Properties predicted by machine learning for materials that may not exist.

Calculations on NaCaSi4 (space group R-3m, rhombohedral) with ML-DFT (r2SCAN) yield a Debye temperature of 461 K.
Calculations on InCo5Sn2Ge2 (space group P-62m, hexagonal) with ML-DFT (r2SCAN) yield a cohesive energy of 4.0 eV per atom.